formula & symmetry & theory & estimated energy band gap [eV] \\
\hline
AgLiTe6 & P1 & ML-HSE06 & 0.20 \\